Estimated by a model fitted to DFT

[ML-predicted r²SCAN+rVV10] Pnma MoO₃(100)/Fd3̄m MgIn₂S₄(100) stack: ideal work of separation (W_sep) = 0.17 J/m^2
[ML-predicted r²SCAN+rVV10] R-3m Y2C(0001) on I4/mcm CoSn2(100): ideal work of separation (W_sep) = 2.35 J/m^2